crystal & space group & theory & mean electron mass [electron masses] \\
\hline
VMgSi2S6 & C2/c & ML-r2SCAN+U & 2.44 \\
Mg5O3Se2 & P-42m & ML-r2SCAN+rVV10 & 0.29 \\
Cs2NaTiF6 & C2/m & ML-r2SCAN+U & 31 \\
Sn2ScLa3O10 & Pbcn & ML-r2SCAN & 0.52 \\